Estimates for ideal, clean interfaces

- film of Ti5Al2C3(0001) on Cu3Sn(100): ML-r2SCAN+rVV10 interfacial work of separation 3.53 J m-2
- film of BaTiF6(10-10) on PbTe(100): ML-r2SCAN+rVV10 interfacial work of separation 0.19 J m-2
- film of Ta4AlC3(0001) on FePd(001): ML-r2SCAN+rVV10 interfacial work of separation 4.97 J m-2
- film of NiAl(111) on SrMg(111): ML-r2SCAN+rVV10 interfacial work of separation 2.48 J m-2
- film of In(110) on CoB(001): ML-r2SCAN+rVV10 interfacial work of separation 2.64 J m-2
- Pm-3m PrB6(111) on Pm-3m YAg(111): ML-r2SCAN+rVV10 interfacial work of separation 2.1 J m-2
- Pm-3m AuZn(100) on Fm-3m Au(111): ML-r2SCAN+rVV10 interfacial work of separation 2.59 J m-2
- film of YPt3(100) on CuAu(110): ML-r2SCAN+rVV10 interfacial work of separation 3.35 J m-2
- P-3m1 Sb2Te(0001) on P-6m2 ZrTe(11-20): ML-r2SCAN+rVV10 interfacial work of separation 0.88 J m-2
- film of TaSb2(20-1) on BaHfN2(001): ML-r2SCAN+rVV10 (remark: this method failed a lab check: work of separation) interfacial work of separation 0.87 J m-2
- film of NbC(100) on FeAl3Si2(110): ML-r2SCAN+rVV10 interfacial work of separation 2.53 J m-2
- film of Pd2Si(0001) on monoclinic MoO2(100): ML-r2SCAN+rVV10 interfacial work of separation 1.56 J m-2
- film of Cu3Sn(001) on TmIn3(111): ML-r2SCAN+rVV10 interfacial work of separation 1.69 J m-2
- I-42d CuBS2(110) on I-42d SiO2(101): ML-r2SCAN+rVV10 interfacial work of separation 1.2 J m-2
- film of Zr(10-10) on Nb3Si2(100): ML-r2SCAN+rVV10 interfacial work of separation 4.12 J m-2
- Pm-3m Pd3Sn(111) on P42/m La2Pd2O5(100): ML-r2SCAN+rVV10 (remark: this method failed a lab check: work of separation) interfacial work of separation 1.06 J m-2
- film of ZrS(001) on PdGe(101): ML-r2SCAN+rVV10 interfacial work of separation 0.91 J m-2
- film of V3B4(001) on Sr2In2O5(100): ML-r2SCAN+rVV10 (remark: this method failed a lab check: work of separation) interfacial work of separation 2.94 J m-2
- film of Y5Si3(10-10) on AgCuS(110): ML-r2SCAN+rVV10 (remark: this method failed a lab check: work of separation) interfacial work of separation 2.95 J m-2
- film of SrSe(100) on ZnF2(100): ML-r2SCAN+rVV10 interfacial work of separation 0.58 J m-2
- film of Lu(10-10) on cubic C(111): ML-r2SCAN+rVV10 (remark: this method failed a lab check: work of separation) interfacial work of separation 5.49 J m-2
- P6/mmm MgB2(10-10) on Fm-3m ZrB12(111): ML-r2SCAN+rVV10 interfacial work of separation 3.91 J m-2
- Al(111)/B2O3(01−11) interface: ML-r2SCAN+rVV10 (remark: this method failed a lab check: a work of adhesion's change between two substrates) interfacial work of separation 0.26 J m-2
- film of Pd3Sn(100) on GdScO3(001): ML-r2SCAN+rVV10 (remark: this method failed a lab check: work of separation) interfacial work of separation 1.85 J m-2